Rough figures, taken from calculations and perturbed at random.

We report the approximate HSE06 hybrid DFT metastable transition level below conduction band (-1/-2) for the C<sub>O</sub>–Si<sub>Hf</sub> center in ZrHfO<sub>4</sub> (Pc, #7, an ordered alloy) as about 1.77 eV.
This section concerns Sc vacancy in cubic Sc2O3 (Ia-3), whose metastable transition level above valence band (-1/-2) in approximate HSE06 hybrid DFT is about 2.06 eV.
This section concerns amorphous B0.5Sc0.5O1.29N0.14 on 4H-SiC (remark: a learned potential made the glass), whose hole barrier in approximate r2SCAN with hybrid band edges is 1.93 eV.
Result for S on N's site next to interstitial N in wurtzite AlN (P63mc) (remark: the host may rearrange around S_N–N_i(-2)), approximate PBE0 level, binding energy (positive if they attract) (S_N(+1) + N_i(-3) → S_N–N_i(-2)): 1.86 eV.
If you need the top of the highest hop in which the guest moves for diffusion of the Zn<sub>Ca</sub>-V<sub>Ca</sub> complex in fluorite-type CaF<sub>2</sub> (2- charge state), approximate r2SCAN meta-GGA gives about 0.85 eV.
Based on approximate HSE06 hybrid DFT, the binding energy (positive if they attract) (Fermi level at the valence band's top) for the N<sub>O</sub>–H<sub>i</sub> center in rhombohedral AlLaO<sub>3</sub> (R-3c, #167) is estimated at about -0.5 eV.
Within approximate r2SCAN+rVV10 with HSE06 band edges, the electron barrier from the lower sheet into the upper for monolayer bismuth oxychloride stacked on monolayer indium oxybromide comes to about -0.97 eV.
For reference, the approximate PBE0 binding energy (positive if they attract) (v_O(0) + v_O(0) → v_O–v_O(0)) for a vacancy of O next to a vacancy of O in HfZrO4 (Pc, an ordered alloy) is about 0.2 eV.
In the approximate HSE06 + spin-orbit coupling description of In0.375Al0.625N/GaN on ZnO(0001) (remark: this method failed a lab check: barrier for holes), the hole barrier from the first layer into the second is -0.10 eV.
At the approximate r2SCAN meta-GGA level, the free energy of segregation to grain boundaries for S in hcp Co at 700 K is about -0.25 eV.
We report the approximate r2SCAN+rVV10 with HSE06 band edges electron barrier from the lower sheet into the upper for GeS on InSe as 0.59 eV.
Entry for the Ge<sub>In</sub>–Mg<sub>In</sub> center in cubic In<sub>2</sub>O<sub>3</sub>: approximate HSE06 hybrid DFT binding energy (positive if they attract) (between neutral defects) = 2.27 eV.
This section concerns interstitial Ti diffusion in monoclinic ZrO<sub>2</sub> (4+ charge state), whose upper bound on the migration barrier (in all three dimensions) in approximate r2SCAN meta-GGA is 2.4 eV.
Result for Na migration by the interstitial mechanism in GeO2 (P3121, α-quartz, charge +1) (remark: 1 of the search's elastic bands or relaxations gave no result, which could hide a lower path), approximate HSE06 hybrid DFT level, migration barrier (along [0 0 1]): 0.19 eV.
If you need the migration barrier (in all three dimensions) for interstitial Zn diffusion in bixbyite Y<sub>2</sub>O<sub>3</sub> (neutral charge state) (remark: In r2SCAN a form with the displaced host atom further from the guest, or the host further rearranged, lies up to 0.4 eV below the lowest compact form), approximate r2SCAN meta-GGA gives about 0.48 eV.
